- SrCO3(001) grown on ThNiSn(100): ML-r²SCAN+rVV10 (remark: this method failed a lab check) work of separation 0.82 J/m²
- Fd-3m LaNi2(100) on P42/mnm MoO2(001), fit 4: ML-r²SCAN+rVV10 (remark: this method failed a lab check) work of separation 3.04 J/m²